Estimates, from a fitted model

# ML-estimated band gap [electron volts]; ML-estimated room-temperature thermal conductivity [W/m·K]; ML-estimated Debye temperature θ_D [K]; ML-estimated elastic modulus [gigapascals]
CsCeCdS3 = 2.67 1.0 192 38.6
Cl9 K2 La3 Te4 = 2.23 3.8 176 30.5
Ca0.98Sr0.02La2S4 = 2.71 1.4 292 84
Al2 Na2 S6 Sn1 = 2.87 1.3 242 30.6
Br2 Ga1 H1 = 4.64 1.6 136 15.0
Ho2S2.85Sr0.15 = 2.52 2.0 281 97
Sr8NbN7 = 1.81 1.7 315 84
CuSbPbS0.61Se2.39 = 0.92 0.51 180 42.7
PbSe0.8O0.2 = 0.39 1.2 162 67
P3 Se7 [P6_3mc, No. 186] = 2.20 2.5 158 22.5
Li3 Na9 P4 S16 = 3.57 1.1 278 28.2
CaS0.9Mo0.1O4 = 4.41 4.0 430 74
Br5 I1 Te2 Tl2 = 1.83 0.32 113 19.3
Cs3Sb0.9P0.1 = 1.31 0.43 105 14.1
AsSBr0.75I0.25 = 2.14 1.0 160 23.9
In2 Mg1 Te4 = 1.56 1.4 167 33.8
CsSnAs = 0.63 1.0 168 34.5
Nd1.9Eu0.1O3 = 4.85 2.6 372 144
B2 Cd1 Se4 = 2.86 2.5 258 71
As1 Mg1 O1 Y1 = 2.07 4.4 402 128
LuCl2.82Sb0.18 = 4.60 1.1 180 31.5
Nb0.95As0.05SbO4 = 3.12 1.5 356 102
Cu1 In2 Na1 Se4 [I-42d, No. 122] = 1.29 1.8 189 35.7
LiEr2Ag3Te5 = 1.12 0.65 179 51